Surrogate-model predictions

{"formula": "diamond-cubic germanium", "sg": "Fd-3m", "case": "Pd-Sb pair (PdGe–SbGe)", "xc": "ML-DFT-HSE06", "pairing energy for Fermi energy at mid-gap (positive = bound) [eV]": 0.48}
{"formula": "baddeleyite-type hafnium dioxide", "case": "Ca-Re pair (CaHf–ReHf)", "xc": "ML-estimated DFT-HSE06", "pairing energy for (Ca_Hf–Re_Hf)^× formed from Ca_Hf′′ + Re_Hf^•• (positive = bound) [eV]": 1.14}
{"formula": "wurtzite gallium(III) nitride", "sg": "P63mc", "case": "Mg-Cr pair (Mg_Ga–Cr_i)", "xc": "estimated DFT-HSE06", "pairing energy for (Mg_Ga–Cr_i)^• formed from Mg_Ga′ + Cr_i^•• (positive = bound) [eV]": 1.49}
{"formula": "HfZrO4 (hafnium zirconate)", "sg": "Pc", "case": "N-Li pair (N_O–Li_i), alloy in an ordered configuration", "xc": "estimated DFT-HSE06", "pairing energy for (N_O–Li_i)^•• formed from N_O^• + Li_i^• (positive = bound) [eV]": 0.06}
{"formula": "wurtzite aluminium nitride", "case": "Hf-Na pair (HfAl–NaAl)", "xc": "ML-predicted DFT-HSE06", "pairing energy for neutral pair from neutral constituents (positive = bound) [eV]": 4.57}
{"formula": "monoclinic ZrO2", "sg": "P21/c", "case": "interstitial O next to interstitial vanadium (V, which isn't a vacancy)", "xc": "ML-estimated DFT-HSE06", "pairing energy for Fermi energy at mid-gap (positive = bound) [eV]": 1.65}
{"formula": "diamond cubic Si", "sg": "Fd-3m", "case": "In on Si's site next to interstitial Cl", "xc": "ML-DFT-HSE06", "pairing energy for (In_Si–Cl_i)^× formed from In_Si′ + Cl_i^• (positive = bound) [eV]": 0.73}
{"formula": "2H-WS2", "sg": "P63/mmc", "case": "Se on S's site next to interstitial Ni", "xc": "ML-DFT-HSE06", "pairing energy for neutral pair from neutral constituents (positive = bound) [eV]": -0.03}
{"formula": "alpha-SnO", "sg": "P4/nmm", "case": "As on Sn's site next to interstitial H", "xc": "ML-estimated DFT-HSE06", "pairing energy for (As_Sn–H_i)^× formed from As_Sn′ + H_i^• (positive = bound) [eV]": 0.94}
{"formula": "α-aluminium oxide", "sg": "R-3c", "case": "Fe-N pair (Fe_Al–N_i)", "xc": "ML-estimated DFT-HSE06", "pairing energy for (Fe_Al–N_i)′′ formed from Fe_Al′ + N_i′ (positive = bound) [eV]": 0.07}
{"formula": "4H-carborundum", "sg": "P63mc", "case": "O-Pt pair (OC–PtSi)", "xc": "estimated DFT-HSE06", "pairing energy for (O_C–Pt_Si)′′ formed from O_C^× + Pt_Si′′ (positive = bound) [eV]": 2.8}
{"formula": "bixbyite indium sesquioxide", "sg": "Ia-3", "case": "Be-vacancy pair (BeIn–VIn)", "xc": "ML-predicted DFT-HSE06", "pairing energy for (Be_In–V_In)^•• formed from Be_In^• + V_In^• (positive = bound) [eV]": 1.21}
{"formula": "zinc-blende gallium(III) arsenide", "sg": "F-43m", "case": "Li-Na pair (Li_Ga–Na_i)", "xc": "ML-predicted DFT-HSE06", "pairing energy for (Li_Ga–Na_i)′ formed from Li_Ga′′ + Na_i^• (positive = bound) [eV]": 0.89}
{"formula": "cubic indium(III) phosphide", "sg": "F-43m", "case": "P-Sc pair (PIn–ScIn)", "xc": "estimated DFT-HSE06", "pairing energy for (P_In–Sc_In)^•• formed from P_In^•• + Sc_In^× (positive = bound) [eV]": 0.04}
{"formula": "InGaZnO4 (indium gallium zinc oxide)", "sg": "P2/m", "case": "Zn-Cr pair (Zn_Ga–Cr_i), alloy in an ordered configuration", "xc": "surrogate DFT-HSE06", "pairing energy for neutral pair from neutral constituents (positive = bound) [eV]": 2.97}
{"formula": "2H-tungsten(IV) selenide", "case": "Mg-Cr pair (Mg_W–Cr_i)", "xc": "ML-predicted DFT-HSE06", "pairing energy for (Mg_W–Cr_i)′′ formed from Mg_W′′′ + Cr_i^• (positive = bound) [eV]": 2.1}